# Approximate values from a learned model for known or invented materials (not simulated directly)

When the Ca$_{2}$Ta$_{2}$O$_{7}$(110)/Ge(110) interface is calculated with ML-r2SCAN+rVV10, the interface dipole potential step ΔV is -1.15 eV.

When P63mc ZnO(10-10) on Pnnm RuP2(101) is calculated with ML-r2SCAN+rVV10, the interface dipole potential step ΔV is -0.39 eV.

We ran ML-r2SCAN+rVV10 on the MgPd(110)/ZnSe(111)A interface and found that its interface dipole potential step ΔV is -0.27 eV.

We ran ML-r2SCAN+rVV10 on the Mo$_{3}$B$_{2}$(201)/MgO(100) interface and found that its interface dipole potential step ΔV is 1.94 eV.

We ran ML-r2SCAN+rVV10 on F-43m BAs(110) on P42/mmc PtS(112) and found that its interface dipole potential step ΔV is -0.25 eV.

When the RbHoO$_{2}$(10-14)/CuGaSe$_{2}$(110) interface is calculated with ML-r2SCAN+rVV10, the interface dipole potential step ΔV is -2.18 eV.

When the rhombohedral LaAlO$_{3}$(10-14)/CdO(100) interface is calculated with ML-r2SCAN+rVV10, the interface dipole potential step ΔV is 1.23 eV.

When C2/c Ta2O5(110) on R-3c NaNO3(0001) is calculated with ML-r2SCAN+rVV10, the interface dipole potential step ΔV is 1.00 eV.

We ran ML-r2SCAN+rVV10 on I4/mmm TiAl3(101) on Pmc21 AlInN2(010) [wurtzite (10-10)] and found that its interface dipole potential step ΔV is 0.58 eV.

We ran ML-r2SCAN+rVV10 on the hexagonal MoS$_{2}$(0001)/CaMg$_{2}$As$_{2}$(10-11) interface and found that its interface dipole potential step ΔV is 0.68 eV.

We ran ML-r2SCAN+rVV10 on the CuAl$_{2}$(101)/Bi$_{2}$MgO$_{6}$(101) interface and found that its interface dipole potential step ΔV is -1.49 eV.

When the MoO$_{3}$(100)/SnO$_{2}$(100) interface is calculated with ML-r2SCAN+rVV10, the interface dipole potential step ΔV is -0.53 eV.

We ran ML-r2SCAN+rVV10 on the Y$_{2}$Ti$_{2}$O$_{7}$(110)/InP(100) interface and found that its interface dipole potential step ΔV is -1.17 eV.

When the LiZnN(110)/NaBr(100) interface is calculated with ML-r2SCAN+rVV10, the interface dipole potential step ΔV is 0.39 eV.

When the CaMg$_{2}$Sb$_{2}$(0001)/SiGe(110) interface is calculated with ML-r2SCAN+rVV10, the interface dipole potential step ΔV is -1.57 eV.

When the DyNiSb(100)/LaCuOSe(100) interface, coincidence cell 4 is calculated with ML-r2SCAN+rVV10, the interface dipole potential step ΔV is 0.68 eV.

We ran ML-r2SCAN+rVV10 on R-3m KErS2(10-14) on Pnma CaSnO3(010) and found that its interface dipole potential step ΔV is -0.14 eV.

We ran ML-r2SCAN+rVV10 on the GdAlO$_{3}$(100)/ferroelectric orthorhombic HfO$_{2}$(100) interface and found that its interface dipole potential step ΔV is -1.02 eV.

When the AgTaF$_{6}$(001)/BaSnO$_{3}$(100) interface is calculated with ML-r2SCAN+rVV10, the interface dipole potential step ΔV is 0.43 eV.

We ran ML-r2SCAN+rVV10 on the AlN(10-10)/CaMg$_{2}$N$_{2}$(0001) interface and found that its interface dipole potential step ΔV is 1.53 eV.

When the CaMg$_{2}$Sb$_{2}$(0001)/Mg$_{2}$Sn(111) interface is calculated with ML-r2SCAN+rVV10, the interface dipole potential step ΔV is -0.01 eV.

We ran ML-r2SCAN+rVV10 on the Ti$_{2}$AlC(0001)/CeO$_{2}$(111) interface and found that its interface dipole potential step ΔV is 0.40 eV.

We ran ML-r2SCAN+rVV10 on the InGaO$_{3}$(0001)/MoO$_{3}$(100) interface and found that its interface dipole potential step ΔV is 0.05 eV.

We ran ML-r2SCAN+rVV10 on the Ag$_{2}$O(110)/GaAs(110) interface and found that its interface dipole potential step ΔV is -0.36 eV.